Estimated by a model fitted to DFT

P42/mnm GeO2(100) on F-43m CuI(110) / estimated r²SCAN+rVV10 / ideal work of separation: 0.41 J/m2
Ru(0001)/Fe4N(111) stack / estimated r²SCAN+rVV10 / ideal work of separation: 5.57 J/m2
Tl2PtCl6(100)/CdTe(110) stack / estimated r²SCAN+rVV10 / ideal work of separation: 0.37 J/m2
YB2(11-20)/ZrTe3(001) stack / estimated r²SCAN+rVV10 / ideal work of separation: 1.86 J/m2
WS2(0001)/Mg2V2O7(001) stack / estimated r²SCAN+rVV10 / ideal work of separation: 0.28 J/m2
Fd-3m Bi2Ru2O7(100) on Fm-3m LaSb(100) / estimated r²SCAN+rVV10 / ideal work of separation: 1.7 J/m2
Ni2Si(101)/Ti5Si3(10-11) stack / estimated r²SCAN+rVV10 / ideal work of separation: 4.21 J/m2
Fm-3m Na2O(111) on P-6m2 GaSe(0001) / estimated r²SCAN+rVV10 / ideal work of separation: 0.29 J/m2
P-43m Cu3NbS4(100) on P-3m1 AgScSe2(10-14) / estimated r²SCAN+rVV10 / ideal work of separation: 0.9 J/m2
Im-3m Ra(100) on Pa-3 MgTe2(100) / estimated r²SCAN+rVV10 (remark: this method failed a lab check: work of separation) / ideal work of separation: 2.71 J/m2
P-3m1 Ti2O(01-11) on Cmcm YSi(111) / estimated r²SCAN+rVV10 / ideal work of separation: 2.4 J/m2
Nb3Sn(110)/Ta2N(10-10) stack / estimated r²SCAN+rVV10 / ideal work of separation: 4.97 J/m2